However they are worded, all statements below give machine-learned estimates of the named method's results, not calculations or measurements. Some random noise has been added.

Turning to a single Zr interstitial added to the S3V complex in Si-I, the estimated DFT-HSE06 neutral-interstitial binding energy amounts to 2.3 eV.
As for a missing Zn atom paired with Au incorporated on the Zn sublattice in B4 ZnO, the pair binding energy (neutral pair from neutral constituents, isolated defects minus complex) with estimated DFT-HSE06 comes out at 0.4 eV.
Evaluating the binding energy of the complex (neutral pair from neutral constituents, positive = bound) for the Nb–Cr complex (Nb$_{\mathrm{i}}$–Cr$_{\mathrm{Al}}$) in rhombohedral lanthanum aluminium oxide with estimated DFT-HSE06 gives about 1.9 eV.
The estimated r2SCAN+rVV10 work of separation for an overlayer of Ag (001) on Ta-terminated Ta2B (001) with 7.5e14 atoms/cm² of O at the buried interface (remark: this method has passed no lab check, and failed one on pairs that react) is 1.2 J m-2.
